A fitted model's guesses for possibly hypothetical materials (not first-principles results):

formula & symmetry & theory & predicted band gap [eV] \\
\hline
LiAlCuSiAs4 & I-4, No. 82 & ML-HSE & 0.00 \\
Ru2ZrBaSe5S2 & Pnma, No. 62 & ML-HSE & 1.25 \\
SbZnPS & P21, No. 4 & ML-HSE & 1.45 \\
TcCuO4 & Fd-3m, No. 227 & ML-HSE & 1.88 \\
C10H6F3LiP6 & P-1, No. 2 & ML-HSE & 3.56 \\
GaMnBaP2 & Imma, No. 74 & ML-HSE & 0.00 \\
Ba3LaInO6 & R-3c & ML-HSE & 4.47 \\
Hf2Te3Se & P-3m1, No. 164 & ML-HSE & 0.00 \\
TlSb2S3 & P-3m1 & ML-HSE & 0.46 \\
Gd2SiWO8 & P-1, No. 2 & ML-HSE & 4.49 \\
IrCs2OBr5 & P1, No. 1 & ML-HSE & 2.21 \\
Sc2Ce3LaN6 & C2/m, No. 12 & ML-HSE & 0.00 \\
Pd3Mn2O8 & C2/m, No. 12 & ML-HSE & 1.95 \\
YbPb2SbO6 & C2/m, No. 12 & ML-HSE & 3.51 \\
Zr2H11C17N7O17 & I-4, No. 82 & ML-HSE & 4.13 \\
Pb2HfSc4O12 & Pmmn, No. 59 & ML-HSE & 3.03 \\